Task: estimate the ML-DFT (r2SCAN) result for amorphous Fe₇₀Co₁₇B₁₀Ni₃ alloy (remark: a learned potential made the glass).
Answer: formation energy 0.06 eV/atom

Q: What does ML-r²SCAN+rVV10 give for a-Al₂O₃-SnO₂-MgO (molar ratio 31.6:36.8:31.6) (remark: a learned potential made the glass)?
A: The formation energy is -2.66 eV/atom.

Q: What does ML-r²SCAN+rVV10 give for amorphous Y65Mo28Ga7 oxide (remark: a learned potential made the glass)?
A: The formation energy is -3.25 eV/atom.

Task: estimate the ML-r²SCAN+rVV10 result for amorphous Fe69Y31 oxide (remark: a learned potential made the glass).
Answer: formation energy -2.70 eV/atom